# Learned estimates of DFT results for possibly hypothetical materials

[ML-r²SCAN+rVV10 with HSE06 band edges] P41212 MgAs4(100) on P-4m2 AlInP2(100) [zincblende (110)]: barrier height for holes going from MgAs4 to AlInP2 = 0.6 eV
[an ML model of the study of adsorption in HSE06 (starting from r²SCAN's structures)] Ba4PtSBr2 (P2/m), (100) slab: OH adsorption energy (HSE06) = -1.5 eV
[ML-r²SCAN+rVV10] BaO2(001) with an YbPd(110) overlayer (remark: this method failed a lab check): work of separation = 3.5 J/m^2
[ML-r²SCAN+rVV10 with HSE06 band edges] Ag(111)/ZrO2-terminated cubic perovskite-type BaZrO3(001): electron Schottky barrier = 1.8 eV
[ML-r2SCAN] film of HfSi on CdSe(10-10): interface energy = 0.4 J/m^2
[ML-r2SCAN] Pd4MoIr5 (P4/mmm): free-carrier plasma frequency = 6.3 eV
[ML-HSE06] RuIn3 (P42/mnm), Sn dopant on an In site (remark: further charges may be stable): charge-state transition level (1+/0) referenced to the VBM = 0.5 eV
[ML-HSE06 + spin-orbit coupling] Ga0.4375Al0.5625Sb/AlSb0.9375As0.0625 interface, strained to AlSb (001) (remark: this method failed a lab check): barrier height for electrons going from Al0.5625Ga0.4375Sb to AlAs0.0625Sb0.9375 = 0.1 eV
[an ML model of a dielectric-dependent hybrid + spin-orbit coupling] NaNb0.25Ta0.75O3/SrTiO3 interface, strained to LSAT (001) (remark: this method failed a lab check): barrier height for electrons going from NaTa0.75Nb0.25O3 to SrTiO3 = -0.1 eV
[ML-r2SCAN] IrSi3 on a-HfO2 (remark: a learned potential made the glass): unrelaxed Wad = 2.2 J/m^2
[ML-r²SCAN with HSE06 band edges] film of Hf5Si3 on Si(111), with Li segregated at the interface (remark: this method failed a lab check): electron Schottky barrier = 0.4 eV
[ML-r²SCAN+rVV10] glassy 58.8SnO2·34.2PbO·7Al2O3 (remark: a learned potential made the glass): Young's modulus = 72 GPa
[ML-HSE06 + spin-orbit coupling] GaSb/In0.625Al0.375As0.8125Sb0.1875 interface, strained to AlAs (001) (remark: this method failed a lab check): barrier height for holes going from GaSb to In0.625Al0.375As0.8125Sb0.1875 = 0.8 eV
[ML-HSE06] Cs2Be2Zn2Sn2As3P3 (Ama2): high-frequency relative permittivity = 9
[ML-r2SCAN] melt-quenched amorphous Fe66Hf9B25 (remark: a learned potential made the glass): formation energy relative to the pure elements = 0.0 eV per atom
[ML-r2SCAN] amorphous Ga27S38Se35 (remark: a learned potential made the glass): low-frequency dielectric constant = 10